ML-r2SCAN predicts that O in Pd at 600 K has a GB segregation free energy of -0.55 eV.